Estimated by a model fitted to DFT

## cubic C(100) covered by NbO(110)
surrogate r2SCAN+rVV10 results
remark: this method failed a lab check: work of separation
W_sep: 3.1 J/m^2